Estimates from a network trained on simulations.

Calculations on tetragonal Cs₂SrCaSb₂ in P4̄m2, tetragonal with ML-r2SCAN+rVV10 and r2SCAN yield a magnitude of the hydrostatic piezoelectric coefficient dh of 0.28 pC/N.